Learned estimates of DFT results

ML-r2SCAN+rVV10 run on NaAgNpS3 (Cmcm) finished: hole effective mass along [001] = 2.22 m₀